The following values are all machine-learning estimates of the named functional's results, rather than calculations or measurements. Some random noise has been added.

Here the segregation energy (negative when the best interface site is more stable than a site inside the semiconductor) for the PtSi/Ge(110) interface with a single Hf interstitial (remark: an idealized interface) is given by ML-predicted r2SCAN meta-GGA as -2.7 eV.
Result for a complex of one vacancy and one Bi on adjoining lattice sites in elemental silicon after capturing the F interstitial, ML-predicted HSE06 hybrid DFT level, neutral-interstitial binding energy: 2.4 eV.
In ML-predicted r2SCAN meta-GGA, the interfacial segregation energy (energy at the preferred interface site, taking the semiconductor interior as zero) associated with interstitial Pd at the In (body-centred tetragonal)/Si(110) interface (remark: an idealized interface) is about -2.43 eV.
For one B atom in an interstitial position sitting between the a-Mg0.8Al0.2O1.1 film and the Si(100) surface (remark: an idealized interface; a learned potential made the glass), the interface segregation energy (referenced to the dopant inside the semiconductor, negative if the best interface site attracts it) at the ML-predicted r2SCAN meta-GGA level of theory is -1.19 eV.
Our ML-predicted HSE06 hybrid DFT estimate of the binding energy (positive if they attract) (between neutral defects) for Sr on Ge's site next to interstitial Sc in zinc-blende SiGe (F-43m, an ordered alloy) is 3.2 eV.
The short answer is that the ML-predicted HSE06 hybrid DFT binding energy of the complex (neutral pair from neutral constituents, isolated defects minus complex) for the Y–S complex (Y_Be–S_O) in bromellite (BeO) is about -0.95 eV.
The ML-predicted r²SCAN+rVV10 number for the relaxed adhesion energy (work per area to split the interface, minimized over which surface keeps the impurity) of an interface holding N at an areal density of 5.8 nm^-2 between In(101) and paratellurite-type TeO2(101) (remark: this method failed a lab check: a work of adhesion's change between two substrates) is 0.4 J m⁻².
Here the relaxed work of separation (cost per unit area of detaching the film, with the impurity on the more favourable face) for monoclinic tungsten trioxide-type WO3(-101) covered first with S at a coverage of 2.67 ML and then with Bi(0001) (remark: this method failed a lab check: a work of adhesion's change between two substrates) is given by ML-predicted r²SCAN+rVV10 as about 0.5 J m⁻².
The ML-predicted HSE06 hybrid DFT data give the binding energy (positive if they attract) (between neutral defects) for Bi on Si's site next to Cl on Si's site in diamond cubic Si (Fd-3m) as 1.4 eV.
For substitutional La on the In site adjacent to interstitial Mn (La(In)–Mn(i)) in cubic In2O3, the binding energy of the complex (neutral defects, positive if bound) at the ML-predicted HSE06 hybrid DFT level of theory is 0.4 eV.
The ML-predicted r²SCAN+rVV10 value of the work of separation for an overlayer of Pt3Sn(111) on O-terminated delafossite-type PdCoO2(0001) with 3.4e14 atoms/cm² of O at the buried interface (remark: this method has passed no lab check, and failed one on pairs that react) is 2.0 J m⁻².
With ML-predicted HSE06 hybrid DFT, the pair binding energy for neutral pair from neutral constituents (energy released on pairing) for the ruthenium–hydrogen complex (Ru_Ca–H_F) in cubic CaF₂ is about 5.88 eV.
Note on an overlayer of Sn(100) on rock salt-type LiF(001) with 4.2e14 F atoms per square centimetre at the buried interface (remark: this method failed a lab check: a work of adhesion's change between two substrates): work of adhesion (energy per area to part the interface into relaxed surfaces, leaving the impurity where the energy is lower) with ML-predicted r²SCAN+rVV10 is 0.5 J m⁻².
The Eb (isolated defects minus complex) for neutral defects obtained with ML-predicted HSE06 hybrid DFT for the Al–Cu complex (Al_i–Cu_i) in zinc selenide (ZnSe) is 0.3 eV.
ML-predicted HSE06 hybrid DFT | Li on Ge's site next to Mo on Ge's site in diamond-cubic Ge (Fd-3m) | pairing energy (isolated defects minus complex) for neutral defects | 1.81 eV
